Machine-learning estimates, not calculations

[ML-estimated r2SCAN+rVV10] cubic LaPd3(110)/hexagonal WSe2(0001) interface (remark: this method failed a lab check: work of separation): work per unit area to separate the interface into two free surfaces = 1.19 J/m²
[ML-estimated r2SCAN+rVV10] cubic ThN(100)/orthorhombic CaNb2O6(010) interface (remark: this method failed a lab check: work of separation): work per unit area to separate the interface into two free surfaces = 2.18 J/m²
[ML-estimated r2SCAN+rVV10] hexagonal ZrTe(10-10)/tetragonal CuGaSe2(110) interface (remark: this method failed a lab check: work of separation): work per unit area to separate the interface into two free surfaces = 0.3 J/m²
[ML-estimated r2SCAN+rVV10] TaN(11-20) [P-62m]/cubic TiRu(100) interface: work per unit area to separate the interface into two free surfaces = 4.76 J/m²
[ML-estimated r2SCAN+rVV10] hexagonal VP(10-10)/tetragonal BaHCl(101) interface (remark: this method failed a lab check: work of separation): work per unit area to separate the interface into two free surfaces = 0.49 J/m²
[ML-estimated r2SCAN+rVV10] hexagonal HfB2(0001)/cubic ScPt3(111) interface: work per unit area to separate the interface into two free surfaces = 5.1 J/m²
[ML-estimated r2SCAN+rVV10] cubic Co2MnSi(111)/cubic Ta(111) interface: work per unit area to separate the interface into two free surfaces = 4.91 J/m²
[ML-estimated r2SCAN+rVV10] CuZn(110) on Nb2O5(100) (B-type pentoxide structure) (remark: this method failed a lab check: a work of adhesion's change between two substrates): reversible work per unit area to separate the interface into two free surfaces = 0.88 J/m²